# ML estimates for known or invented materials

[ML-r²SCAN] CuNiS2 (space group Pmn21), Cu/Ni site exchange, charge: 0: site-exchange energy for two neighboring atoms = 0.26 eV
[ML-r²SCAN] MgMn3Fe2Sn3 (space group P312), Mg/Mn site exchange, charge: 0: site-exchange energy for two neighboring atoms = 0.20 eV
[ML-r²SCAN] Sr2RhTiO6 (space group C2/m), Ti/Sr site exchange, charge: 0: site-exchange energy for two neighboring atoms = 4.64 eV
[ML-r²SCAN] MgHfO3 (space group C2/c), Hf/Mg site exchange, charge: 0: site-exchange energy for two neighboring atoms = 1.06 eV